# Output of a DFT surrogate for materials that may not exist (not calculations)

Task: estimate the ML-r²SCAN result for Ta2CuTm [Cmcm, No. 63].
Answer: R(550 nm) 56.1 %